Surrogate-model predictions

compound & method & remark & work of separation [J/m²] \\
\hline
Pnma PdSi(011) on Im-3m W(100) & ML-r2SCAN+rVV10 & - & 4.3 \\
arsenic(0001) on top of iridium(110) & ML-r2SCAN+rVV10 & - & 2.8 \\
tantalum(110) on top of BaAg5(11-21) & ML-r2SCAN+rVV10 & - & 2.6 \\
magnesium silicon arsenide (100) on top of InGaN2(100) [wurtzite (11-20)] & ML-r2SCAN+rVV10 & - & 1.8 \\
I41/amd Mo2N(001) on Fm-3m ScSe(100) & ML-r2SCAN+rVV10 & - & 1.7 \\
calcium(001)/SrO-terminated strontium titanate (001) (cubic perovskite structure) interface & ML-r2SCAN+rVV10 & this method failed a lab check: a work of adhesion's change between two substrates & 0.6 \\
HfMo2(111) on top of boron subphosphide (01-12) & ML-r2SCAN+rVV10 & this method failed a lab check: work of separation & 4.6 \\
Fm-3m Al(100) on R-3m RbHoSe2(10-14) & ML-r2SCAN+rVV10 & this method failed a lab check: work of separation & 0.6 \\
Fm-3m Cu(100) on P63/mmc Zr2N2S(0001) & ML-r2SCAN+rVV10 & this method failed a lab check: work of separation & 1.7 \\
Pd3Te2(110) on top of strontium molybdate (101) & ML-r2SCAN+rVV10 & this method failed a lab check: work of separation & 0.5 \\
scandium arsenide (100) on top of SnF3(100) & ML-r2SCAN+rVV10 & this method failed a lab check: work of separation & 0.7 \\
platinum silicide (101) on top of Co2FeSi(110) & ML-r2SCAN+rVV10 & - & 3.7 \\